Values estimated by a neural network for materials that may not exist:

Cl_O in CsLi2Ho(PO4)2 [#12] (Δμ at the growth limit of lowest defect ΔH_f) was studied in ML-r2SCAN with HSE06 band edges (remark: further charges may be stable), where its formation energy (E_F = E_g/2) equals 2.06 eV.
P_S in LiAgSiS3 [#14] was studied in an ML model of the study of a defect (r2SCAN+rVV10, against HSE06's band edges, with one trapped carrier's self-interaction removed) (remark: further charges may be stable), where its formation energy of the defect with the Fermi level at mid-gap, under growth conditions that favour it equals 1.13 eV.
Within an ML model of the study of a defect (r2SCAN, against HSE06's band edges), Mg_Ga in yttrium gallium garnet (Y3Ga5O12) (remark: further charges may be stable) is found to have a formation energy of the defect with the Fermi level at mid-gap, under growth conditions that favour it of 0.13 eV.
Ti_Ag in BeAg4HgGe2S8 [#14] (Δμ at the growth limit of lowest defect ΔH_f) was studied in ML-r2SCAN with HSE06 band edges (remark: further charges may be stable), where its formation energy (E_F = E_g/2) equals 1.91 eV.
Within ML-r2SCAN with HSE06 band edges, interstitial Sn in Dy2Sn2O7 [Fd-3m] (in the growth that favours it most) (remark: further charges may be stable) is found to have a formation energy (E_F = E_g/2) of 4.03 eV.
Within an ML model of the study of a defect (r2SCAN, against HSE06's band edges), Nd_Ca in SrCaMgP2 [#36] (remark: further charges may be stable) is found to have a formation energy of the defect with the Fermi level at mid-gap, under growth conditions that favour it of -0.04 eV.
Interstitial O in Ag8Al7BO16 [P1] (in the growth that favours it most) was studied in ML-r2SCAN with HSE06 band edges (remark: further charges may be stable), where its formation energy (E_F = E_g/2) equals 2.15 eV.
Within ML-r2SCAN with HSE06 band edges, Li_Sr in Ba3SrO4 [#65] (Δμ at the growth limit of lowest defect ΔH_f) (remark: further charges may be stable) is found to have a formation energy (E_F = E_g/2) of 0.42 eV.
Se_S in copper aluminum disulfide [#122] (Δμ at the growth limit of lowest defect ΔH_f) was studied in ML-r2SCAN with HSE06 band edges (remark: further charges may be stable), where its formation energy (E_F = E_g/2) equals 0.11 eV.
V_O in lead cobalt tungstate [#1] (Δμ at the growth limit of lowest defect ΔH_f) was studied in ML-r2SCAN with HSE06 band edges (remark: further charges may be stable), where its formation energy (E_F = E_g/2) equals 0.75 eV.
Within ML-r2SCAN with HSE06 band edges, V_Pt in PtSi2O6 [#14] (Δμ at the growth limit of lowest defect ΔH_f) (remark: further charges may be stable) is found to have a formation energy (E_F = E_g/2) of 6.17 eV.
Al on Te's site in BiGaTe [Cm] (in the growth that favours it most) was studied in ML-r2SCAN+rVV10 with HSE06 band edges (remark: further charges may be stable), where its formation energy (E_F = E_g/2) equals 1.91 eV.
N_Te in Cu3NbTe4 [#215] (Δμ at the growth limit of lowest defect ΔH_f) was studied in ML-r2SCAN+rVV10 with HSE06 band edges (remark: further charges may be stable), where its formation energy (E_F = E_g/2) equals 2.19 eV.
V_Cd in Ca3CdO4 [#123] (Δμ at the growth limit of lowest defect ΔH_f) was studied in ML-r2SCAN with HSE06 band edges (remark: further charges may be stable), where its formation energy (E_F = E_g/2) equals 0.92 eV.
H_i in CaCu2S2 [#164] (Δμ at the growth limit of lowest defect ΔH_f) was studied in ML-r2SCAN with HSE06 band edges (remark: further charges may be stable), where its formation energy (E_F = E_g/2) equals 2.14 eV.
P_i in Cu6Zn3Sn3Se4S8 [#8] was studied in an ML model of the study of a defect (r2SCAN, against HSE06's band edges) (remark: further charges may be stable), where its formation energy of the defect with the Fermi level at mid-gap, under growth conditions that favour it equals 2.78 eV.
S_Na in Na7La3Ho7CuS19 [#166] (Δμ at the growth limit of lowest defect ΔH_f) was studied in ML-r2SCAN+rVV10 with HSE06 band edges (remark: further charges may be stable), where its formation energy (E_F = E_g/2) equals 1.52 eV.
Li_Al in Na3Li3Al2As4 [#2] (Δμ at the growth limit of lowest defect ΔH_f) was studied in ML-r2SCAN with HSE06 band edges (remark: further charges may be stable), where its formation energy (E_F = E_g/2) equals 0.24 eV.
V_Se in Ca2TiSe4 [#227] (Δμ at the growth limit of lowest defect ΔH_f) was studied in ML-r2SCAN+rVV10 with HSE06 band edges (remark: further charges may be stable), where its formation energy (E_F = E_g/2) equals 2.06 eV.
Li on Cd's site in CdSiAsP [I212121] (in the growth that favours it most) was studied in ML-r2SCAN with HSE06 band edges (remark: further charges may be stable), where its formation energy (E_F = E_g/2) equals 0.13 eV.
Within an ML model of the study of a defect (r2SCAN+rVV10, against HSE06's band edges), O on P's site in Ca2AlGeP [P21/m] (remark: further charges may be stable) is found to have a formation energy of the defect with the Fermi level at mid-gap, under growth conditions that favour it of 0.73 eV.
Within ML-r2SCAN with HSE06 band edges, Bi_Ca in calcium metasilicate [#2] (Δμ at the growth limit of lowest defect ΔH_f) (remark: further charges may be stable) is found to have a formation energy (E_F = E_g/2) of 0.41 eV.
Within ML-r2SCAN with HSE06 band edges, Tb_Ca in KCa4(BO3)3 [#40] (Δμ at the growth limit of lowest defect ΔH_f) (remark: further charges may be stable) is found to have a formation energy (E_F = E_g/2) of -0.71 eV.
Within an ML model of the study of a defect (r2SCAN, against HSE06's band edges), Mg_Sn in ZnLu2SnO6 [#146] (remark: further charges may be stable) is found to have a formation energy of the defect with the Fermi level at mid-gap, under growth conditions that favour it of 1.33 eV.